Machine-learning estimates, not calculations

surrogate HSE06 run on bixbyite Sc2O3, V_{O}-Te_{O} (remark: shallow levels aren't counted) finished: transition level above valence band (-1/-2) = 5.56 eV
ML-HSE06 run on 2H-WSe2, Zr_{W}-Ca_{W} finished: binding energy (positive if they attract) (Ca_W(0) + Zr_W(-1) → Ca_W–Zr_W(-1)) = 0.85 eV
ML-HSE06 run on wurtzite GaN (P63mc), Sn_{Ga}-Sb_{Ga} finished: binding energy (positive if they attract) (Sb_Ga(+2) + Sn_Ga(+1) → Sb_Ga–Sn_Ga(+3)) = -0.92 eV
ML-HSE06 run on β-Si3N4, Y_{Si}-C_{Si} (remark: shallow levels aren't counted) finished: transition level above valence band (0/-1) = 1.41 eV
ML-estimated HSE06 run on cubic ZnS, F_{i}-Nb_{Zn} (remark: shallow levels aren't counted) finished: transition level above valence band (0/-1) = 2.96 eV
ML-estimated r2SCAN run on 4H-SiC (P63mc), Si-vacancy-assisted migration of Si-site Ni, q = +2 finished: migration barrier = 5.1 eV
surrogate HSE06 run on α-Al2O3, Si_{Al}-S_{O} (remark: shallow levels aren't counted) finished: transition level above valence band (+1/-1) = 6.7 eV
ML-estimated HSE06 run on monoclinic Ga2O3, vanadium interstitial adjacent to Sn at the Ga position (remark: shallow levels aren't counted) finished: transition level above valence band (+4/+3) = 1.65 eV
ML-predicted HSE06 run on zinc-blende CdTe (F-43m), Re_{Cd}-As_{Cd} (remark: shallow levels aren't counted) finished: transition level above valence band (+2/0) = 0.86 eV
ML-HSE06 run on diamond cubic Si (Fd-3m), interstitial Cu next to interstitial Cu (remark: shallow levels aren't counted) finished: transition level above valence band (+1/0) = 0.67 eV
ML-HSE06 run on sinoite (Si2N2O), H_{i}-Cd_{Si} (remark: shallow levels aren't counted) finished: transition level above valence band (0/-1) = 1.36 eV
ML-estimated r2SCAN run on zinc-blende ZnSe (F-43m), Se-vacancy-assisted migration of Se-site C, q = -2 finished: migration barrier = 2.34 eV
ML-estimated HSE06 run on HfO2 (Pca21), Si on Hf's site next to W on Hf's site (remark: shallow levels aren't counted) finished: transition level above valence band (-3/-4) = 5.34 eV
ML-HSE06 run on cubic diamond (C), Zn_{C}-S_{C} finished: binding energy (positive if they attract) (between neutral defects) = 7.39 eV
ML-estimated HSE06 run on bixbyite In2O3, C_{i}-Cl_{O} (remark: shallow levels aren't counted) finished: transition level above valence band (+5/+3) = 1.41 eV
estimated HSE06 run on monoclinic ZrO2 (P21/c), N_{O}-Ba_{Zr} finished: binding energy (positive if they attract) (between neutral defects) = 2.57 eV
ML-HSE06 run on HfSiO4 (I41/amd), Mo on Si's site next to interstitial Ni (remark: shallow levels aren't counted) finished: transition level above valence band (-3/-4) = 7.12 eV
ML-HSE06 run on c-BAs, V_{B}-Nb_{B} finished: binding energy (positive if they attract) (between neutral defects) = 2.32 eV
ML-predicted HSE06 run on ZB GaAs, O_{i}-Sn_{Ga} finished: binding energy (positive if they attract) (Fermi level at the conduction band's bottom) = 0 eV
surrogate r2SCAN run on TaN (P-6m2), vanadium migration by the vacancy mechanism, WC-type, on N's site, paired with a vacancy of N finished: migration barrier = 4.82 eV
estimated HSE06 run on zinc-blende AlAs (F-43m), Re_{i} migration, q = +1 finished: migration barrier = 1.48 eV
estimated HSE06 run on cuprite Cu2O (Pn-3m), K_{i} migration, q = +1 finished: migration barrier = 0.22 eV
surrogate HSE06 run on A-La2O3, Ga_{La}-C_{La} (remark: shallow levels aren't counted) finished: transition level above valence band (-1/-3) = 4.05 eV
ML-HSE06 run on zinc-blende Si0.5Ge0.5, Sn_{Ge}-Ga_{Ge}, an ordered alloy finished: binding energy (positive if they attract) (Ga_Ge(-1) + Sn_Ge(0) → Ga_Ge–Sn_Ge(-1)) = 0 eV
ML-HSE06 run on ordered Hf0.5Zr0.5O2 (Pc), Sc_{Hf}-S_{O}, an ordered alloy finished: binding energy (positive if they attract) (Fermi level at the conduction band's bottom) = 0.12 eV
ML-estimated HSE06 run on fluorite CaF2, Sb_{Ca}-Mo_{Ca} (remark: shallow levels aren't counted) finished: transition level above valence band (+3/+2) = 3.86 eV
ML-predicted r2SCAN run on wurtzite AlN (P63mc), Cr_{i} migration, q = +1 finished: migration barrier = 2.13 eV
ML-estimated HSE06 run on rutile TiO2 (P42/mnm), C_{i}-Ga_{Ti} (remark: shallow levels aren't counted) finished: transition level above valence band (+4/+3) = 0.07 eV
ML-HSE06 run on zincite (ZnO), Sn_{Zn}-Cd_{Zn} (remark: shallow levels aren't counted) finished: transition level above valence band (+2/+1) = 2.32 eV
ML-predicted HSE06 run on bulk 2H-WS2 (P63/mmc), Cr_{i} migration, q = +1 finished: migration barrier = 0.99 eV
ML-r2SCAN run on SrTiO3 (I4/mcm), Ni migration by the interstitial mechanism, tetragonal, charge +2 finished: migration barrier = 1.81 eV
surrogate HSE06 run on rutile GeO2, W_{Ge}-Mg_{Ge} finished: binding energy (positive if they attract) (Mg_Ge(-1) + W_Ge(+2) → Mg_Ge–W_Ge(+1)) = 1.39 eV